Q: What does ML-r2SCAN meta-GGA give for the (001) surface of MoW2B (I41/amd)?
A: The surface energy is 3.19 J/m2.

Task: estimate the ML-r2SCAN meta-GGA result for the (51-2) surface of Al13Mg2 (C2/m).
Answer: surface energy 0.86 J/m2

Task: estimate the ML-r2SCAN meta-GGA result for the (201̄) Rh₄Zn₇Ca₃ surface (No. 12).
Answer: surface energy 1.07 J/m2

Task: estimate the ML-r2SCAN+rVV10 result for the (011) C₉H₆F₃N surface (No. 14).
Answer: surface energy 0.12 J/m2

Task: estimate the ML-r2SCAN meta-GGA result for the (201̄) Pd₂AgTe₆ surface (No. 12).
Answer: surface energy 0.24 J/m2

Task: estimate the ML-r2SCAN meta-GGA result for the (110) InMg₁₆B₇P₈N₃₂ surface (No. 8).
Answer: surface energy 1.45 J/m2

Task: estimate the ML-r2SCAN+rVV10 result for the (110) ZnPBi₂ surface (No. 122).
Answer: surface energy 0.40 J/m2

Q: What does ML-r2SCAN meta-GGA give for the (021̄) Zr₇HfBa₈O₂₄ surface (No. 2)?
A: The surface energy is 1.26 J/m2.

Task: estimate the ML-r2SCAN meta-GGA result for the (111) surface of YCu3O4 (Pm-3n).
Answer: surface energy 1.02 J/m2

Task: estimate the ML-r2SCAN meta-GGA result for the (301) Mo₇HfN₁₂ surface (No. 8).
Answer: surface energy 1.91 J/m2

Q: What does ML-r2SCAN meta-GGA give for the (311̄) Ga₂YLa₂ surface (No. 12)?
A: The surface energy is 0.92 J/m2.

Task: estimate the ML-r2SCAN meta-GGA result for the (201) AuNa₃K₂O₄ surface (No. 12).
Answer: surface energy 0.49 J/m2

Q: What does ML-r2SCAN meta-GGA give for the (101̄1) W₄MoC₅ surface (No. 194)?
A: The surface energy is 3.72 J/m2.

Task: estimate the ML-r2SCAN meta-GGA result for the (10-14) surface of Sr2AuO2Cl (R-3m).
Answer: surface energy 0.55 J/m2

Task: estimate the ML-r2SCAN meta-GGA result for the (010) Y₂Ca₃Sb₄ surface (No. 33).
Answer: surface energy 0.73 J/m2

Q: What does ML-r2SCAN meta-GGA give for the (111) surface of NaMn6 (Pm-3m)?
A: The surface energy is 1.14 J/m2.

Q: What does ML-r2SCAN+rVV10 give for the (012) surface of ZnSiSbP (I212121)?
A: The surface energy is 0.84 J/m2.

Q: What does ML-r2SCAN meta-GGA give for the (0001) surface of Sc17Si2NiSn12 (P31m)?
A: The surface energy is 1.08 J/m2.

Q: What does ML-r2SCAN meta-GGA give for the (211) Be₃Co₄Si surface (No. 229)?
A: The surface energy is 3.04 J/m2.

Q: What does ML-r2SCAN+rVV10 give for the (301) Mo₂PaGe₂O surface (No. 127)?
A: The surface energy is 1.91 J/m2.

Task: estimate the ML-DFT (PBEsol) result for the (101̄2) Na₂₁Ge₆Sb₃C₄₂Se₈ surface (No. 164).
Answer: surface energy 0.67 J/m2

Q: What does ML-r2SCAN meta-GGA give for the (111) Mg₂YLi surface (No. 131)?
A: The surface energy is 0.94 J/m2.

Task: estimate the ML-r2SCAN meta-GGA result for the (100) BiWNb₆ surface (No. 210).
Answer: surface energy 2.22 J/m2

Q: What does ML-r2SCAN meta-GGA give for the (001) surface of SrCu2Sb2 (I4/mmm)?
A: The surface energy is 0.50 J/m2.

Task: estimate the ML-r2SCAN meta-GGA result for the (102) Mn₂La₂Y surface (No. 123).
Answer: surface energy 0.92 J/m2

Q: What does ML-r2SCAN meta-GGA give for the (0001) RhY₂As₂ surface (No. 194)?
A: The surface energy is 1.28 J/m2.

Q: What does ML-r2SCAN meta-GGA give for the (0001) TiMgO₃ surface (No. 148)?
A: The surface energy is 1.14 J/m2.

Task: estimate the ML-r2SCAN meta-GGA result for the (100) CuSnSc₃ surface (No. 221).
Answer: surface energy 1.19 J/m2

Task: estimate the ML-r2SCAN meta-GGA result for the (001) Br₃Cl surface (No. 2).
Answer: surface energy 0.05 J/m2

Task: estimate the ML-DFT (PBEsol) result for the (0001) TaHfBa₂S₆ surface (No. 166).
Answer: surface energy 0.44 J/m2

Task: estimate the ML-r2SCAN+rVV10 result for the (010) GeIrO₄ surface (No. 13).
Answer: surface energy 1.57 J/m2

Task: estimate the ML-r2SCAN meta-GGA result for the (101̄1) Ru₂BaO₆ surface (No. 162).
Answer: surface energy 0.78 J/m2